Task: estimate the ML-r2SCAN meta-GGA result for AcAlO3 (R-3c).
Answer: mean linear CTE at 300 K 8.3 ppm/K

Task: estimate the ML-r²SCAN, quasi-harmonic to first order result for trigonal NaSrCu (P-3m1).
Answer: average linear CTE at 300 K (r2SCAN) 25.9 ppm/K

Task: estimate the ML-r²SCAN, quasi-harmonic to first order result for tetragonal Y2Ta4Ti3NbAl (P4/nmm).
Answer: average linear CTE at 300 K (r2SCAN) 7.7 ppm/K

Task: estimate the ML-r²SCAN, quasi-harmonic to first order result for Ca2Mg3O8 (P1).
Answer: average linear CTE at 300 K (r2SCAN) 10.9 ppm/K

Q: What does ML-r²SCAN, quasi-harmonic to first order give for monoclinic Be2SiC2 (P2)?
A: The average linear CTE at 300 K (r2SCAN) is 5.4 ppm/K.

Q: What does ML-r2SCAN meta-GGA give for VCuSi (Pmma)?
A: The mean linear CTE at 300 K is 10.7 ppm/K.

Q: What does ML-r²SCAN, quasi-harmonic to first order give for monoclinic Te5LaGe3 (P2)?
A: The average linear CTE at 300 K (r2SCAN) is 15.4 ppm/K.

Q: What does ML-r2SCAN meta-GGA give for orthorhombic Sr2In2O5 (Ima2)?
A: The mean linear CTE at 300 K is 9.7 ppm/K.